{"formula": "In(101)/rock salt-type KBr(110) interface", "xc": "ML-r²SCAN+rVV10 with HSE06 band edges", "n-type barrier height [eV]": 2.2}
{"formula": "scandium hafnium arsenide Sc₅HfAs₆", "sg": "C2/m", "xc": "ML-r2SCAN", "predicted energy gap [eV]": 0.0}
{"formula": "NiSn₃(P₂O₇)₂", "sg": "P2₁/c", "xc": "ML-r2SCAN", "predicted energy gap [eV]": 2.3}
{"formula": "lithium strontium arsenide Li₃SrAs₂", "sg": "P-3m1", "xc": "ML-r2SCAN", "hole effective mass [m_e]": 0.7}
{"formula": "Mo(110)/TiO2-terminated cubic perovskite-type BaTiO₃(001) interface", "xc": "ML-r²SCAN+rVV10 with HSE06 band edges", "n-type barrier height [eV]": 0.0}
{"formula": "LaTe(100) (Fm-3m) on Ga₂AsP(001) (P-4m2) [zincblende (100)]", "xc": "ML-r²SCAN+rVV10 with HSE06 band edges", "remark": "this method failed a lab check", "n-type barrier height [eV]": 0.9}
{"formula": "lithium manganese sulfide LiMn₃S₆", "sg": "I-43m", "xc": "ML-r²SCAN+rVV10", "predicted energy gap [eV]": 0.0}
{"formula": "LiZnPdAl intermetallic", "sg": "F-43m", "xc": "ML-r2SCAN", "bulk modulus B [GPa]": 109}
{"formula": "a-Co₀.₄₇B₀.₂₅Bi₀.₁₈Ti₀.₁", "xc": "ML-r2SCAN", "remark": "a learned potential made the glass", "E_form [eV atom⁻¹]": 0.0}
{"formula": "non-crystalline Se₀.₅₉P₀.₃₉Te₀.₀₂", "xc": "ML-r²SCAN+rVV10", "remark": "a learned potential made the glass", "modulus of elasticity [GPa]": 15}
{"formula": "barium iron boride BaFeB", "sg": "P4/nmm", "case": "(112) surface plane", "xc": "ML-r²SCAN+rVV10", "γ_surf [J/m^2]": 0.7}
{"formula": "Sr₆RuBi₂ intermetallic", "sg": "P-62m", "xc": "ML-r²SCAN+rVV10", "Drude plasma energy ħΩ_p [eV]": 1.0}
{"formula": "non-crystalline S₀.₅₃As₀.₃₇Se₀.₁", "xc": "ML-HSE06", "remark": "a learned potential made the glass", "predicted E_gap (excl. tail states) [eV]": 2.6}
{"formula": "cesium potassium copper fluoride Cs₂KCu₂F₇", "sg": "I4/mmm", "case": "(103) surface plane", "xc": "ML-r2SCAN", "γ_surf [J/m^2]": 0.3}
{"formula": "scandium vanadium nickel phosphide ScV₆Ni₄P₅", "sg": "Pmm2", "xc": "ML-LDA", "shear modulus [GPa]": 113}
{"formula": "Ge₃As₂O₉ (20-21)", "sg": "P6₃/m", "xc": "ML-PBEsol", "IP [eV]": 6.8}